Estimates, from a fitted model

Columns: ML-estimated band gap [eV]; ML-estimated highest phonon frequency [cm⁻¹]; ML-estimated melting point [K]; ML-estimated formation enthalpy [eV/atom]
Al1.67Ga0.33BeSe4 3.4 493 1463 -1.01
Cs2ZnP3S8 3.2 627 820 -0.82
O0.01TePb0.99 0.30 35.3 1178 -0.37
Cu2Zn0.9Cd0.1GeS2Se2 [Fmm2] 1.8 355 1181 -0.50
KInSiS4 3.4 546 1093 -1.05
Ga2HgO4 3.0 736 1411 -1.72
Mg3P1.25As0.75S4O4 3.7 1027 1176 -1.88
ScSbPd0.97Pt0.03 0.23 225 1671 -1.13
LiGaH [P4/mmm] 1.6 1120 731 -0.23
SrIr2S4 1.2 377 1668 -0.94
Ag5CsO3 [P4_2/mnm] 1.7 570 967 -0.42
Ba2AgCu3S5 0.9 365 1250 -1.04
Li2Cr2S5 1.2 398 1322 -1.06
KLa0.8Sc0.2S2 3.5 285 1702 -2.13
CsBiTe3O8 [R-3] 3.1 766 1040 -1.30
Ce3AsS5Br2 2.3 352 1399 -1.88
BiNCa4O8 [P-1] 3.0 1031 1501 -2.31
Sn0.7Ge0.3O2 3.9 830 1848 -1.97
BeGa2Se4 3.0 465 1376 -0.81
Gd3Bi13O24 2.8 618 1370 -1.71
N2Na2Pt 1.0 806 1023 -0.14
K0.01Rb1.99Cd5As4 0.49 183 1071 -0.37
NbAgSO6 3.2 1258 1054 -1.79
Li3InP2 1.8 382 1278 -0.71